Surrogate-model predictions.

When LiCa2Ge3 [Pnnm] is calculated with ML-r2SCAN, the ΔEf is -0.61 eV per atom.
We ran ML-r2SCAN on LaYZnPd [P2/m] and found that its ΔEf is -0.58 eV per atom.
We ran ML-HSE06 on CuZn3In2Al2Te8 [P21] and found that its ΔEf is -0.47 eV per atom.
When NiPt2Ge4 [R-3m] is calculated with ML-r2SCAN, the ΔEf is -0.30 eV per atom.
We ran ML-r2SCAN on NiPd6TlH2 [P4/mmm] and found that its ΔEf is -0.11 eV per atom.
When K2CoH4 [I4/mmm] is calculated with ML-PBEsol, the ΔEf is -0.17 eV per atom.
We ran ML-r2SCAN+rVV10 on SnGe6Bi2P3 [P3m1] and found that its ΔEf is 0.03 eV per atom.
We ran ML-r2SCAN on Ca5La2Rh3 [Cmc21] and found that its ΔEf is -0.40 eV per atom.
When Ti2Al5Si [P-4m2] is calculated with ML-r2SCAN, the ΔEf is -0.42 eV per atom.
We ran ML-r2SCAN on Zr8Nb2Os [C2/m] and found that its ΔEf is -0.05 eV per atom.
When Sn2Bi5O12 [R3m] is calculated with ML-r2SCAN, the ΔEf is -1.36 eV per atom.
We ran ML-r2SCAN on Ca2Ru2As2N [C2/m] and found that its ΔEf is -0.81 eV per atom.